However they are worded, all statements below give machine-learned estimates of the named method's results, not calculations or measurements. Some random noise has been added.

In this work, the relaxed work of separation (impurity left on the energetically preferred surface) for the gold(111)/lanthanum gallate (010) stack with an amount of S equivalent to 0.82 ML between the layers (remark: not checked against measurements) at the ML-DFT (r2SCAN) level is about 0.22 J m-2.
ML-DFT (r2SCAN) puts the relaxed separation energy per unit area for an overlayer of palladium(111) on beryllium aluminate (100) with 12.4 atoms of C per square nanometre at the buried interface (remark: not checked against measurements) at 0.5 J m-2.
The table lists the ML-r2SCAN+rVV10 relaxed separation work for silver(001) deposited over a sheet density of 1.4e15 O atoms per cm² on Si-terminated trivanadium silicide (111) (remark: this method has passed no lab check, and failed one on pairs that react) as 0.9 J m-2.
When iron(110) deposited over P at a dose of 1.3e15 cm^-2 on BaO-terminated barium titanate (001) (remark: not checked against measurements) is treated with ML-DFT (r2SCAN), the work of separation is about 0.6 J m-2.
ML-DFT (r2SCAN) work of separation (relaxed separated slabs minus the joined interface, per unit area, with the impurity on its preferred side) for the tungsten(110)/TiSi-terminated pentatitanium trisilicide (10-11) stack with a sheet density of 5.7e14 Mg atoms per cm² between the layers (remark: not checked against measurements): 2.3 J m-2.
Turning to the indium(101)/polar orthorhombic hafnia-type zirconia(210) stack with 9.5e14 atoms/cm² of H between the layers (remark: not checked against measurements), the ML-DFT (r2SCAN) relaxed work of separation (cost per unit area of detaching the film, with the impurity on the more favourable face) amounts to 0.18 J m-2.
With exchange and correlation described by ML-DFT (r2SCAN), the relaxed interfacial work of separation for C-terminated tungsten carbide (0001) covered first with 6.8 atoms of Si per square nanometre and then with gold(001) (remark: not checked against measurements) is about 1.8 J m-2.
The ML-r2SCAN+rVV10 prediction for the impurity-modified work of separation of the gallium(010)/rutile-type titanium dioxide (110) stack with 1/3 ML of F between the layers (remark: this method failed a lab check: a work of adhesion's change between two substrates) is 1.2 J m-2.
If ML-r2SCAN+rVV10 is used for an overlayer of platinum(111) on tungsten trioxide (010) with a sheet density of 5.4e14 Ti atoms per cm² at the buried interface (remark: this method failed a lab check: a work of adhesion's change between two substrates), the resulting work of separation (relaxed separated slabs minus the joined interface, per unit area, with the impurity on its preferred side) is 1.84 J m-2.
For the work of adhesion (energy per area to part the interface into relaxed surfaces, leaving the impurity where the energy is lower) of a layer of iridium(001) on a substrate of lanthanum aluminate (11-20) with a sheet density of 3.3e14 H atoms per cm² sandwiched between them (remark: this method failed a lab check: a work of adhesion's change between two substrates), ML-r2SCAN+rVV10 yields about 1.5 J m-2.
The relaxed work of separation obtained with ML-DFT (r2SCAN) for the titanium(0001)/Ti-terminated pentatitanium trisilicide (10-11) interface with 8.2e14 H atoms per square centimetre (remark: not checked against measurements) is 3.09 J m-2.
When nickel(111) deposited over P impurities at 1.1e15 cm⁻² on Ti-terminated titanium aluminum carbide 312 (0001) (remark: this method has passed no lab check, and failed one on pairs that react) is treated with ML-r2SCAN+rVV10, the relaxed separation work (lower of the values for leaving the impurity on the film or on the substrate) is 4.7 J m-2.
With ML-r2SCAN+rVV10, the film-substrate work of separation (including relaxation, with the impurity remaining on the surface where it is more stable) for the nickel(111)/lithium tantalate (11-20) junction incorporating C at 11.1 atoms per nm² (remark: this method failed a lab check: a work of adhesion's change between two substrates) is 0.8 J m-2.
The ML-DFT (r2SCAN) result for the relaxed separation work of a layer of titanium nitride (001) on a substrate of Al-terminated Ti2AlC(0001) with 6.2e14 H atoms per square centimetre sandwiched between them (remark: not checked against measurements) is 0.5 J m-2.
Evaluating the relaxed separation work for a layer of cobalt(0001) on a substrate of dimolybdenum carbide (101) with an amount of Al equivalent to 0.11 ML sandwiched between them (remark: this method has passed no lab check, and failed one on pairs that react) with ML-r2SCAN+rVV10 gives about 3.67 J m-2.
